| Crystal | Symmetry | Case | Theory | Remark | Result |
|---|---|---|---|---|---|
| Ca(111) on TiC(110) (rock salt structure) | - | - | ML-r²SCAN+rVV10 | this method failed a lab check | work of separation W_sep 2.9 J/m2 |
| ZrGaTe₃ | Cc, no. 9 | V_Ga defect | ML-HSE06 | further charges may be stable | E(0/1-) - E_VBM 0.2 eV |
| Ge₀.₉₃₇₅Sn₀.₀₆₂₅/AlAs interface on a (001) In₀.₈₇₅Al₀.₁₂₅As substrate | - | - | ML-HSE06+SOC | this method failed a lab check | valence band discontinuity ΔE_v (positive if higher in Ge₀.₉₃₇₅Sn₀.₀₆₂₅) 1.1 eV |
| Si0.5Ge0.5/Si0.1875Ge0.8125 on Si0.0625Ge0.9375(001) | - | - | ML-HSE06+SOC | this method failed a lab check | conduction band discontinuity ΔE_c (positive if higher in Si₀.₁₈₇₅Ge₀.₈₁₂₅) 0.3 eV |
| Mg(0001) on RuO2(100) (rutile structure) | - | - | ML-r²SCAN+rVV10 | this method failed a lab check | work of separation W_sep 4.1 J/m2 |
| Al₀.₉₃₇₅Ga₀.₀₆₂₅As₀.₉₃₇₅P₀.₀₆₂₅/In₀.₁₈₇₅Ga₀.₈₁₂₅As₀.₇₅P₀.₂₅ interface on a (001) GaAs substrate | - | - | ML-HSE06+SOC | this method failed a lab check | conduction band discontinuity ΔE_c (positive if higher in In₀.₁₈₇₅Ga₀.₈₁₂₅As₀.₇₅P₀.₂₅) -0.2 eV |
| NbV₂Pd₆ | C2/m, no. 12 | - | ML-r2SCAN | - | formation energy per atom -0.3 eV atom⁻¹ |
| TaPt₂/H-terminated diamond(001) | - | - | ML-r²SCAN with HSE06 band edges | this method failed a lab check | Schottky barrier Φ_n 4.9 eV |
| Pd₅Al₃ | Pbam, no. 55 | interchange of one Al atom and one Pd atom, charge: 0 | ML-r2SCAN | - | defect formation energy E_form of a closely spaced antisite pair 1.3 eV |
| CeCuSi | P6₃/mmc, no. 194 | (101̄2)-oriented surface | ML-RPBE | - | S adsorption energy (RPBE) -2.6 eV |
| Ti3Cu4 on BAs(001) | - | - | ML-r²SCAN with HSE06 band edges | this method failed a lab check | Schottky barrier Φ_n 1.0 eV |
| TlTiS₂ | R3̄m, no. 166 | - | ML-HSE06 | - | estimated band gap 0.0 eV |
| Zn₃Te₂S | Imm2, no. 44 | - | ML-r²SCAN+rVV10 | - | estimated band gap 1.6 eV |
| Ca₇Mg₁₄AlAs₁₅ | P3̄m1, no. 164 | (101̄1)-oriented surface | ML-r²SCAN+rVV10 | - | surface formation energy 0.8 J/m2 |
| Rb2GeSi3O9 | P63/m | Rb migration by the vacancy mechanism, charge: 2, path: the easiest | ML-r²SCAN on a learned potential's paths | - | migration energy 1.1 eV |
| Sc₂O₃ | Ia3̄, no. 206 | Zr_Sc defect | ML-r²SCAN with HSE06 band edges | further charges may be stable | E(1+/0) - E_VBM 5.0 eV |
| cubic BN(110) with a cubic Ti₃AlN(100) overlayer | - | - | ML-r²SCAN+rVV10 with HSE06 band edges | this method failed a lab check | Schottky barrier Φ_n 3.0 eV |
| Sb(011̄2)/GaTe monolayer contact | - | - | ML-r²SCAN+rVV10 | - | unrelaxed separation energy per unit area 0.3 J/m2 |
| tetragonal Ca₄Bi₂O(001) with a cubic Cu(100) overlayer | - | - | ML-r²SCAN+rVV10 with HSE06 band edges | this method failed a lab check | Schottky barrier Φ_n 0.4 eV |
| Rb2MnH6 | Fm-3m | (211) surface | ML-r²SCAN+rVV10 | - | surface formation energy 0.3 J/m2 |
| Ca₅MnPo₆ | C2/m, no. 12 | - | ML-r²SCAN+rVV10 | without LO-TO splitting | highest optical phonon frequency at Γ 195 cm-1 |
| Np2SnF2 | P-3m1 | - | ML-r²SCAN+rVV10 | - | formation energy per atom -2.4 eV atom⁻¹ |
| KLiCd2In2Te6 | P1 | Te vacancy, in the growth that favours it most | ML-r²SCAN+rVV10 with HSE06 band edges | further charges may be stable | defect formation enthalpy with the Fermi energy at midgap 1.4 eV |
| CaOs3Si2 | P6/mmm | - | ML-r2SCAN | - | plasma energy ħω_p 4.9 eV |
| TiS₂/MoTe₂ monolayer contact | - | - | ML-r²SCAN+rVV10 with HSE06 band edges | this method failed a lab check | Schottky barrier Φ_n 1.4 eV |
| Ca2MnPbO6 | I-4 | - | ML-r²SCAN+U | - | effective hole mass 3.1 m_0 |
| arsenic-phosphorus-selenium glass (27 at.% As, 12 at.% P and 61 at.% Se) | - | - | ML-r2SCAN | a learned potential made the glass | ε_s 11 |
| Ga2O3 | C2/m | Sb on Ga's site | ML-r2SCAN | further charges may be stable | E(0/1-) - E_VBM 4.2 eV |
| MgSe | P4/nmm, no. 129 | (001)-oriented surface | ML-r²SCAN+rVV10 | - | surface formation energy 0.3 J/m2 |
| hafnium-tellurium glass (33 at.% Hf and 67 at.% Te) | - | - | ML-r²SCAN+rVV10 | a learned potential made the glass | E_form -0.7 eV atom⁻¹ |
| ScMn₃Si | Cmcm, no. 63 | - | ML-r2SCAN | - | shear elastic modulus 67 GPa |
| silver-arsenic-selenium glass (21 at.% Ag, 24 at.% As and 55 at.% Se) | - | - | ML-r²SCAN+rVV10 | a learned potential made the glass | E 26 GPa |